Surrogate-model predictions

According to estimated r2SCAN+rVV10, TiGa3(112) grown on NaF(100) (remark: this method failed a lab check: work of separation) has an ideal work of separation (W_sep) of 0.38 J/m2.

According to estimated r2SCAN+rVV10, CuBSe2(101) grown on cubic LaAlO3(110) has an ideal work of separation (W_sep) of 1 J/m2.